Estimates for ideal, clean interfaces

We ran ML-estimated r2SCAN+rVV10 on Sr2NI (0001) covered by rhombohedral BaTiO3 (11-20) and found that its W_sep is 0.27 J m⁻².
When Ca(111) on Mo2B(101) (CuAl2 structure) is calculated with ML-estimated r2SCAN+rVV10 (remark: this method has passed no lab check, and failed one on pairs that react), the W_sep is 2.48 J m⁻².